Approximate values: calculated results with some random noise added.

According to approximate HSE06 with spin–orbit coupling, the CBM of In0.5Ga0.5As relative to Al0.125Ga0.875Sb for the Al0.125Ga0.875Sb/In0.5Ga0.5As interface, pseudomorphic on AlP0.375Sb0.625(001) equals about -0.58 eV.
Modelling the lanthanum–titanium complex (LaZr–TiZr) in m-ZrO2 with approximate PBE0, one finds that the ε(-/2-) − E_v is about 4.2 eV.
Using approximate PBE0, we find that the ε(-/2-) − E_v for Ga on Al's site next to a vacancy of Al in α-Al2O3 (R-3c) (remark: Ga_Al–v_Al can rearrange into a lower defect) is 2.0 eV.
With approximate r2SCAN+rVV10, the ideal work of separation (unrelaxed) for monolayer InSe on CuZn(110) is 0.56 J m-2.
The short answer is that the approximate r2SCAN (VASP, unrelaxed) impurity segregation energy from the bulk for As in a void on the film side of the a-Ti0.50Si0.50/Si interface (sample 1, site 2, coordinated by 2 Ti and 6 Si) is about 3.0 eV.
